Calculated results with some random noise added

- monoclinic ZrO2, complex of La on the Zr site and a Nb_Zr substitution: approximate HSE06 energy of the -1/-2 transition below the conduction band bottom 0.97 eV
- beta-Si3N4 (P63/m), single Al atom replacing Si and the N vacancy side by side: approximate HSE06 distance of the +2/0 level below the conduction band 4.97 eV
- bixbyite Y2O3, complex of a Zr atom occupying an Y site and the O vacancy: approximate HSE06 (remark: at or just beyond a band edge in HSE06) E_C − ε(-2/-3) -0.44 eV
- α-Al2O3, Y replacing an Al atom: approximate HSE06 +1/0 thermodynamic level below the CBM 8.25 eV